Estimated by a model fitted to DFT

With surrogate HSE06, we obtain for the nearest-neighbour pair of substitutional C on the O site and one Cu atom in an interstitial position in HfO2 (Pca21) a fixed-charge binding energy for C_O(+4) + Cu_i(+1) → C_O–Cu_i(+5) of 0.13 eV.
Calculations on vacancy-mediated Cu diffusion in AlAs (F-43m) (zinc-blende, on Al's site, paired with a vacancy of Al, charge -5) with ML-r2SCAN yield a migration barrier of 1.74 eV.
With ML-estimated HSE06, we obtain for Fe on the Si site next to a vacant O site in α-quartz SiO2 a neutral-state association energy of 2.42 eV.
Calculations on Ta replacing a Sn atom paired with an extra, interstitial Cl atom in rutile SnO2 with surrogate HSE06 yield a complex binding energy for total charge +2 of -0.12 eV.